Estimates, from a fitted model

ErNa3Se4Zn    ML-estimated E_g    2.07 electronvolts

We take the ML-estimated fundamental gap of Zn0.79Cd0.21Te [No. 216] to be 1.81 eV.